Approximate values from a learned model for possibly hypothetical materials:

With ML-r²SCAN, we obtain for a (111)-oriented ZnAl₂O₄ surface (Fd3̄m, no. 227) a specific surface energy of 2.32 J/m^2.

With ML-r²SCAN, we obtain for the (001) surface of Sc5W2N5 (P1) a specific surface energy of 1.85 J/m^2.

With ML-r²SCAN, we obtain for a (011̄2)-oriented Mg₆Cu₇MnTe₇Se₇ surface (R3, no. 146) a specific surface energy of 0.42 J/m^2.

Calculations on a (101̄7)-oriented Cr₁₅Ga₄Ni₁₅Ir₂Os₂Pd₂ surface (R3̄m, no. 166) with ML-r²SCAN yield a specific surface energy of 2.20 J/m^2.